Machine-learning estimates, not calculations

Within surrogate DFT-HSE06, H at an interstitial site neighboring Fe at an interstitial site in β-SiC is found to have a binding energy (positive if they attract) (between neutral defects) of 2.05 eV. Y substituting for Ga neighboring Ge substituting for Ga in hexagonal GaN was studied in surrogate DFT-HSE06, where its binding energy (positive if they attract) (Ge_Ga(+1) + Y_Ga(0) → Ge_Ga–Y_Ga(+1)) equals 0.06 eV. Within surrogate DFT-HSE06, a N vacancy neighboring Si substituting for N in wurtzite AlN is found to have a binding energy (positive if they attract) (between neutral defects) of 2.97 eV. An O vacancy neighboring Ag substituting for Si in α-quartz SiO₂ in P3₂21, no. 154 was studied in estimated DFT-HSE06, where its binding energy (positive if they attract) (between neutral defects) equals 5.7 eV.